ML estimates for real and hypothetical materials (not simulated directly).

Compound & Symmetry & System & Functional & Remark & Result \\
\hline
CsRbBeCl4 & P2_1/m & - & ML-r2SCAN+rVV10 & - & predicted energy band gap 6.22 eV \\
amorphous Co48Cr36Al16 oxide & - & - & ML-r2SCAN+rVV10 & a learned potential made the glass & modulus of elasticity 78 GPa \\
NiPdBr4 & P2/m & - & ML-r2SCAN+U & - & rigidity modulus 9.3 GPa \\
interface of Hg0.125Zn0.875S0.1875Se0.8125 with ZnS0.5625Se0.4375 on Ge(110) & - & - & ML-HSE06+SOC & this method failed a lab check & ΔEv (Hg0.125Zn0.875S0.1875Se0.8125 relative to ZnS0.5625Se0.4375) 0.25 eV \\
ZrNi2Au & I-4m2 & - & ML-r²SCAN & - & Drude plasma frequency 4.28 eV \\
film of Sb2Te2Se(0001) on BaTe3(100) & - & - & ML-r2SCAN+rVV10 & this method failed a lab check & work of interfacial separation 0.23 J m-2 \\
Na3Ag3W2O6F6 & R-3 & hydrogen interstitial (H_{i}) & ML-HSE06 & further charges may be stable & ε(0/-) − Ev 3.08 eV \\
non-crystalline Al0.63Cu0.25H0.12 (density 2.165 g/cm³) & - & - & ML-r2SCAN+rVV10 & a learned potential made the glass & modulus of elasticity 104 GPa \\
LaCuHf2N4 & Cmcm & niobium replacing hafnium (NbHf) & ML-r2SCAN with HSE06 band edges & further charges may be stable & ε(0/-) − Ev 0.97 eV \\
Si3Te9MoSe3S18O6 & P-1 & - & ML-r2SCAN+U & - & rigidity modulus 8.3 GPa \\
SrRhCuAs2 & P2_1/c & (111)-oriented surface & ML-r2SCAN+rVV10 & - & vacuum work function 3.93 eV \\
amorphous Lu0.9Mg0.1O1.45 deposited on 4H-SiC & - & - & ML-r2SCAN with hybrid band edges & a learned potential made the glass; this method failed a lab check & electron injection barrier -0.03 eV \\
Y2Cu2In & Cmmm & - & ML-r²SCAN & - & Drude plasma frequency 4.34 eV \\
Pt3Al & Pmmn & pair of Al_Pt and Pt_Al antisite defects, charge: 0 & ML-r²SCAN & - & total energy change on exchanging the positions of two nearby atoms 1.26 eV \\
AgCa2ScSe4 & Pmn2_1 & neutral vacancy on the silver sublattice (VAg), silver-rich environment & ML-r²SCAN & - & energy of formation 1.30 eV \\
amorphous Nb0.9Sm0.1O1.75N0.44 deposited on GaN & - & - & ML-r2SCAN with hybrid band edges & a learned potential made the glass; this method failed a lab check; 4f levels left out & electron injection barrier 0.41 eV \\
Ag3Sn deposited on amorphous ZrO2 & - & - & ML-r²SCAN & a learned potential made the glass & unrelaxed work of adhesion 0.45 J m-2 \\
TaN(10-10) [P-62m]/ZnSe(111)A contact & - & - & ML-r2SCAN+rVV10 with HSE06 band edges & this method failed a lab check & barrier height ΦBn 0.64 eV \\
ScCuO2 & P6_3/mmc & - & ML-r²SCAN & - & mean linear CTE at 300 K 3.8 ppm/K \\
Zr6Ti3Al3Fe6Ir4 & R-3m & - & ML-r²SCAN & - & predicted energy band gap 0.00 eV \\
non-crystalline Te0.63Sb0.22Ge0.15 & - & - & ML-r2SCAN+rVV10 & a learned potential made the glass & formation energy 0.03 eV/atom \\
Rb2CsRhBr6 & Fm-3m & - & ML-r2SCAN+rVV10 & - & average electron effective mass 0.78 m₀ \\
OsC4O4Cl2 & C2/c & (22-1)-oriented surface & ML-r²SCAN & - & ionization potential (IP) 7.02 eV \\
Cu3V deposited on amorphous Al2O3 & - & - & ML-r²SCAN & a learned potential made the glass & unrelaxed work of adhesion 1.17 J m-2 \\
Y4In3Pd & P4/mmm & - & ML-r²SCAN & - & Drude plasma frequency 3.65 eV \\
Fe(110) on V-ended V3Si(001) (A15 structure) & - & - & ML-r2SCAN+rVV10 & this method failed a lab check & work of separation (WoS) 4.41 J m-2 \\
non-crystalline hafnium yttrium silicon zirconium oxynitride (Y/(Hf+Y+Si+Zr) = 0.22, Si/(Hf+Y+Si+Zr) = 0.14, Zr/(Hf+Y+Si+Zr) = 0.11, N/(N+O) = 0.16) & - & - & ML-r2SCAN with HSE06's shift & a learned potential made the glass; this method failed a lab check & predicted optical band gap (Tauc) 4.17 eV \\
La6RhO12 & R-3 & - & ML-r²SCAN & - & average electron effective mass 13.5 m₀ \\
Zr5GeAlSe2 & Cmc2_1 & - & ML-r2SCAN+rVV10 & - & rigidity modulus 63 GPa \\
In2TeS2 & C2/m & - & ML-r2SCAN+rVV10 & without LO-TO splitting & maximum zone-center phonon frequency (no LO-TO splitting) 323 cm⁻¹ \\
HfMgS3 & P-1 & - & ML-r2SCAN+rVV10 & - & hole eff. mass 0.85 m₀ \\
HfNi2Si2/CdTe(001) Schottky junction & - & - & ML-r²SCAN & - & interfacial energy per unit area (γ_int) 1.09 J m-2 \\